Surrogate-model predictions

SiO2(100) [I-42d]/cubic Rb2PtCl6(100) / ML-estimated r2SCAN+rVV10 / work of separation (WoS) 0.3 J m⁻²
B27-TiB(101)/pyrochlore Bi2Ru2O7(111) / ML-estimated r2SCAN+rVV10 / work of separation (WoS) 5.3 J m⁻²
trigonal Ag2F(01-11)/rutile IrO2(100) / ML-estimated r2SCAN+rVV10 / work of separation (WoS) 1.9 J m⁻²
rhombohedral LaCuO3(01-12)/tetragonal ZnSiAs2(100) / ML-estimated r2SCAN+rVV10 (remark: this method failed a lab check: work of separation) / work of separation (WoS) 2.3 J m⁻²
trigonal Te(10-10)/chalcopyrite AgAlTe2(101) / ML-estimated r2SCAN+rVV10 / work of separation (WoS) 0.3 J m⁻²
C15 YRh2(111)/L12 VIr3(100) / ML-estimated r2SCAN+rVV10 / work of separation (WoS) 4.5 J m⁻²
β-Ta2N(0001)/orthorhombic Cu2GeTe3(121) / ML-estimated r2SCAN+rVV10 / work of separation (WoS) 3.3 J m⁻²
Fm-3m ZrB12(100) on P-31m BaSb2O6(10-12) / ML-estimated r2SCAN+rVV10 (remark: this method failed a lab check: work of separation) / work of separation (WoS) 2.2 J m⁻²